Surrogate-model predictions

## Li3Sb (110)/AlP (110) interface
ML-estimated r2SCAN+rVV10 results
work of separation W_sep: 0.92 J m⁻²

## AlNbO4 (110)/ZnTe (110) interface
ML-estimated r2SCAN+rVV10 results
work of separation W_sep: 0.47 J m⁻²

## ZnF2 (110)/Mg2Ge (110) interface
ML-estimated r2SCAN+rVV10 results
work of separation W_sep: 1.54 J m⁻²

## Cu (111)/tetragonal HfO2 (001) interface
ML-estimated r2SCAN+rVV10 results
remark: this method failed a lab check: work of separation
work of separation W_sep: 0.87 J m⁻²

## P63/mmc Tc(0001) on Fm-3m HfN(100)
ML-estimated r2SCAN+rVV10 results
work of separation W_sep: 3.59 J m⁻²

## P-3m1 PtTe2(0001) on Pm-3m BaNbO3(111)
ML-estimated r2SCAN+rVV10 results
work of separation W_sep: 1.71 J m⁻²

## P4/mmm TiAl(001) on P213 FeSi(100)
ML-estimated r2SCAN+rVV10 results
remark: this method failed a lab check: work of separation
work of separation W_sep: 5.06 J m⁻²

## Sb (01-15)/V (110) interface
ML-estimated r2SCAN+rVV10 results
work of separation W_sep: 2.71 J m⁻²

## Fm-3m RbF(100) on F-43m TiNiSn(100)
ML-estimated r2SCAN+rVV10 results
work of separation W_sep: 0.55 J m⁻²

## Pd2Ge (10-10)/Zr3AlN (021) interface
ML-estimated r2SCAN+rVV10 results
work of separation W_sep: 3.84 J m⁻²

## I4/mmm Pt2Si(100) on Pm-3m NdCd(100)
ML-estimated r2SCAN+rVV10 results
work of separation W_sep: 3.64 J m⁻²

## Ti2GaC (0001)/TaSi2 (0001) interface
ML-estimated r2SCAN+rVV10 results
work of separation W_sep: 4.86 J m⁻²

## Immm Li2PdO2(001) on Ibam SiSe2(110)
ML-estimated r2SCAN+rVV10 results
work of separation W_sep: 0.26 J m⁻²

## I4/mmm TaNi2(001) on P4/nmm ZrS(001)
ML-estimated r2SCAN+rVV10 results
work of separation W_sep: 1.98 J m⁻²

## Ba(110) on Ta2Si(101) (CuAl2 structure)
ML-estimated r2SCAN+rVV10 results
remark: this method has passed no lab check, and failed one on pairs that react
work of separation W_sep: 1.73 J m⁻²

## Fd-3m YPt2(111) on Fm-3m CdF2(111)
ML-estimated r2SCAN+rVV10 results
remark: this method failed a lab check: work of separation
work of separation W_sep: 1.99 J m⁻²

## Im-3m Mo(100) on P4/nmm BaHBr(001)
ML-estimated r2SCAN+rVV10 results
remark: this method failed a lab check: work of separation
work of separation W_sep: 0.83 J m⁻²

## C2/m Pt3Si(10-1) on Fm-3m CoSi2(111)
ML-estimated r2SCAN+rVV10 results
work of separation W_sep: 3.11 J m⁻²

## Te2SO7 (010)/BeO2H2 (001) interface
ML-estimated r2SCAN+rVV10 results
work of separation W_sep: 0.41 J m⁻²

## Y2C3 (100)/TiSi2 (010) (Cmcm) interface
ML-estimated r2SCAN+rVV10 results
work of separation W_sep: 2.73 J m⁻²

## P63/mmc PtSn(10-11) on P6/mmm AlB2(10-12)
ML-estimated r2SCAN+rVV10 results
work of separation W_sep: 2.78 J m⁻²

## PdAs2 (100)/AgGaSe2 (101) interface
ML-estimated r2SCAN+rVV10 results
remark: this method failed a lab check: work of separation
work of separation W_sep: 0.85 J m⁻²

## R-3 CrBr3(0001) on F-43m SiC(111)B
ML-estimated r2SCAN+rVV10 results
work of separation W_sep: 0.72 J m⁻²

## NbIr3 (110)/LaCuO3 (10-14) interface
ML-estimated r2SCAN+rVV10 results
work of separation W_sep: 4.25 J m⁻²